Estimates, from a fitted model

# ML-estimated elastic constant C11 [GPa]; ML-estimated thermal conductivity [W/(m K)]
SrLiF3 130, 3.51
ScBr3 39, 1.70
Mo0.25Ta0.75C0.994 693, 31.2
Ce3N4 220, 4.56
NaCaF3 120, 3.66
RbSrF3 (space group Pm-3m) 90, 2.33
ZrSi12 170, 23.9
Al2InIr 220, 10.6
Mg3AlIn3As6 90, 2.62
Mo3Sb3.3Te3.7 160, 3.83
TmB1.98Si0.02C2 480, 41.0
MnAlPd2 160, 39.7
ErCd12Ru4 150, 17.7
Zn0.8Cu1.2 140, 147
CrAlSm 110, 3.23
F2 6.3, 2.33
Ta0.85W0.15 300, 41.7
Zr0.1Pt0.9 370, 37.5
Ba2GaNbO6 250, 3.63
Tl3InSe3 36, 0.357
caesium dichlorobromide (CsBrCl2) 13, 0.481
YAg0.62Pd0.38 120, 31.4
NbP0.9215Si0.0285 340, 17.8
LiTmSe2 90, 2.45